Estimates for ideal, clean interfaces

| Compound | Method | Work of separation [J/m2] |
|---|---|---|
| Immm Ti3B4(001) covered by Pm-3m ThRh3(111) | ML-estimated r²SCAN+rVV10 | 3.95 |